Surrogate-model predictions for materials that may not exist (not first-principles results).

| Crystal | Method | Remark | ΔE$_{form}$ [eV per atom] |
|---|---|---|---|
| amorphous Bi$_{0.61}$La$_{0.22}$B$_{0.17}$O$_{1.5}$ | ML-r²SCAN+rVV10 | a learned potential made the glass | -2.1 |